# Surrogate-model predictions for possibly hypothetical materials (not calculations)

We ran ML-r²SCAN on trigonal LiTh10In2As9 in P3m1 and found that its density is 8.95 g/cm³.
When monoclinic ZrSnO3 in P21/m is calculated with ML-r2SCAN+rVV10, the density is 5.96 g/cm³.
When the (210) surface of orthorhombic NaSrSb in Pnma (from the bulk band edges) is calculated with ML-r²SCAN, the electron affinity is 2.35 eV.
When monoclinic C15H18N2O3 in P21/c (T = 300 K) is calculated with ML-r²SCAN, the frequency below which heat is carried (50%) is 46.3 cm-1.
We ran ML-r²SCAN on tetragonal MgSiAg4GeTe3Se4 in I-4 (T = 300 K) and found that its tunnelling percent of conductivity is 34.8.
We ran ML-r2SCAN+rVV10 on trigonal Nb15S3Br34Cl3 in P3m1 and found that its electron mass (in the ab plane) is 10.5 m_e.
We ran ML-r²SCAN on monoclinic Se3O5 in C2/m and found that its elastic constant (C44) is 15.7 GPa.
When monoclinic CdPaCl6 in C2/m is calculated with ML-r2SCAN+rVV10, the predicted least direct gap is 1.09 eV.